crystal & theory & density ρ [g/cm³] \\
\hline
a-Ge$_{0.07}$Sb$_{0.32}$Te$_{0.61}$ & an ML model of a learned potential & 5.9 \\
a-Ga$_{0.06}$As$_{0.2}$Se$_{0.74}$ & an ML model of a learned potential & 4.3 \\
a-Ga$_{0.08}$Ge$_{0.54}$Se$_{0.38}$ & an ML model of a learned potential & 4.8 \\
a-Si$_{0.07}$As$_{0.04}$Te$_{0.69}$Se$_{0.2}$ & an ML model of a learned potential & 5.2 \\
a-Mg$_{0.44}$Al$_{0.27}$Si$_{0.15}$La$_{0.14}$O$_{1.355}$ & an ML model of a learned potential & 3.5 \\
amorphous As63Sc37 oxide & an ML model of a learned potential & 3.7 \\
a-Y$_{0.51}$Si$_{0.33}$Mg$_{0.16}$O$_{1.585}$ & an ML model of a learned potential & 4.1 \\
a-Ti$_{0.54}$Si$_{0.27}$Y$_{0.19}$O$_{1.905}$ & an ML model of a learned potential & 3.9 \\
amorphous Al59Si31Sc10 oxide & an ML model of a learned potential & 2.7 \\
amorphous Ge23Si10As10S57 & an ML model of a learned potential & 2.7 \\
amorphous Ge8Ga8Sb4Se80 & an ML model of a learned potential & 4.3 \\
a-Ga$_{0.29}$As$_{0.13}$Se$_{0.44}$S$_{0.14}$ & an ML model of a learned potential & 4.3 \\